Estimates from a network trained on simulations for possibly hypothetical materials (not calculations)

single-layer PdSe₂ supported on Zn(0001) was studied in ML-r2SCAN+rVV10, where its unrelaxed work of separation equals 0.54 J/m². The (0001) surface of CaLa2O6 (P-31m) (from the bulk band edges) was studied in ML-HSE06 hybrid DFT, where its ionization energy equals 6.19 eV. Within ML-HSE06 hybrid DFT, Al incorporated on the Be sublattice (Al_Be) in ZnBe₃Se₄ (P4̄3m) (remark: further charges may be stable) is found to have a transition level above valence band (0/-1) of 3.35 eV. yttrium tantalate (YTaO₄) (P2/c) was studied in ML-r2SCAN, quasi-harmonic to first order, where its mean linear thermal expansion at 300 K by r2SCAN equals 7.3 10⁻⁶/K. Within ML-r2SCAN meta-GGA, In₁₉.₄Si₁₁Sn₆.₂O₆₃.₄ glass (remark: a learned potential made the glass) is found to have a static dielectric constant of 11.8. AlP(001) with an YNi overlayer was studied in ML-r2SCAN meta-GGA, where its interface energy equals -0.84 J/m². Within ML-r2SCAN meta-GGA, LaZrNbN₃ (P2₁/m) is found to have a shear modulus of 115 GPa. Si–Al–La–O–N glass (27.5 at.% Si, 9.4 at.% Al, 2.4 at.% La, 36.4 at.% O and 24.3 at.% N) was studied in ML-r2SCAN meta-GGA (remark: a learned potential made the glass), where its estimated gap with tail states equals 3.30 eV. The (101̄0) surface plane of Nb₂Mo (P3̄m1) was studied in ML-r2SCAN meta-GGA, where its work function equals 3.73 eV. Within ML-r2SCAN meta-GGA, Tl₂CrTi₂S₆ (P1̄) is found to have an electronic permittivity by r2SCAN of 10.3. GeSbSe glass (atomic ratio Ge:Sb:Se = 19:20:61) was studied in ML-r2SCAN+D3 (remark: a learned potential made the glass), where its formation energy equals -0.18 eV/atom. NiO(100)/HfS₂(0001) was studied in ML-r2SCAN+rVV10 with HSE06 band edges, where its valence offset (film less substrate) equals 0.51 eV. Within ML-r2SCAN meta-GGA, C₁₄H₁₄N₄ (P1̄) (calculated at 300 K) is found to have an isotopically pure lattice thermal conductivity of 1.99 W/(m K). Within ML-r2SCAN with hybrid band edges, amorphous Hf0.7Ta0.3O1.31N0.56 on monolayer WSe2 (remark: a learned potential made the glass; this method failed a lab check) is found to have an electron barrier of 0.68 eV. Within ML-HSE06 + SOC, the In₀.₁₈₇₅Al₀.₈₁₂₅As₀.₁₈₇₅P₀.₈₁₂₅/GaAs interface, (001) orientation, at the in-plane lattice constant of AlAs₀.₅₆₂₅P₀.₄₃₇₅ (remark: this method failed a lab check) is found to have a hole barrier from the first layer into the second of -0.90 eV. Within ML-r2SCAN with HSE06's shift, Al₂₃.₄Zr₁₁.₃Y₃O₆₂.₃ glass (remark: a learned potential made the glass; this method failed a lab check) is found to have an estimated Tauc gap of 5.51 eV.